Estimated by a model fitted to DFT

crystal, method, remark, work of separation [J/m²]
Al(001) on ZnF2(100) (rutile structure), ML-predicted r²SCAN+rVV10, "this method has passed no lab check, and failed one on pairs that react", 1.2
Pnma CaH2(001)/F-43m CuI(100) interface, ML-predicted r²SCAN+rVV10, -, 0.9
I41/amd WB(001)/Pm-3m ZrRh3(100) interface, ML-predicted r²SCAN+rVV10, -, 5
P-3m1 HfS2(0001)/P63/mmc LiO(0001) interface, ML-predicted r²SCAN+rVV10, -, 0.5
P42/mnm CrO2(101)/Cmcm BaPdS2(110) interface, ML-predicted r²SCAN+rVV10, this method failed a lab check: work of separation, 0.9
P6/mmm BaAg5(0001)/P63mc PbI2(0001) [4H polytype] interface, ML-predicted r²SCAN+rVV10, this method failed a lab check: work of separation, 0.4
P21/c MoO2(10-1) on Fd-3m MgCu2(111), ML-predicted r²SCAN+rVV10, -, 2.3
Pn-3m Ag2O(100)/Fd-3m Si(111) interface, ML-predicted r²SCAN+rVV10, -, 3.7